Estimated by a model fitted to DFT

Q: What does ML-predicted r2SCAN give for the W_Ga–V_Ga complex in charge state -2 in GaSb (zinc-blende)?
A: The kinetic barrier to long-range diffusion is 1.96 eV.